Machine-learning estimates, not calculations

At the ML-DFT-r2SCAN level, B interstitial migration in tetragonal zirconium dioxide (space group P4₂/nmc, #137) (singly negative) shows a migration barrier of 1.62 eV. At the ML-estimated DFT-HSE06 level, a Ga vacancy defect complexed with Ni at an interstitial site in wurtzite gallium nitride (remark: shallow levels aren't counted) shows a transition level above valence band (+1/0) of 0.79 eV. According to ML-estimated DFT-r2SCAN, Br interstitial migration in polar orthorhombic hafnia (space group Pca2₁, #29) (triply positive) has a migration barrier of 1.6 eV. At the ML-DFT-HSE06 level, Se on O's site next to Y on Si's site in alpha-quartz SiO2 (space group P3221) shows a binding energy (positive if they attract) (between neutral defects) of 2.18 eV. At the ML-predicted DFT-HSE06 level, substitutional La on the Zr site complexed with substitutional Ta on the Zr site in HZO (space group Pc, #7) (ordered alloy structure) shows a binding energy (positive if they attract) (Fermi level at the conduction band's bottom) of -0.19 eV. According to ML-predicted DFT-HSE06, N at an interstitial site complexed with O at an interstitial site in diamond (carbon) has a binding energy (positive if they attract) (N_i(0) + O_i(0) → N_i–O_i(0)) of 2.36 eV. According to estimated DFT-HSE06, substitutional N on the O site complexed with Fe at an interstitial site in θ-aluminum oxide (space group C2/m, #12) (remark: shallow levels aren't counted) has a transition level above valence band (+3/+2) of 0.18 eV. According to ML-estimated DFT-HSE06, substitutional Na on the Hf site complexed with substitutional Re on the Si site in zircon-type hafnium silicate has a binding energy (positive if they attract) (Na_Hf(-1) + Re_Si(+3) → Na_Hf–Re_Si(+2)) of 1.39 eV.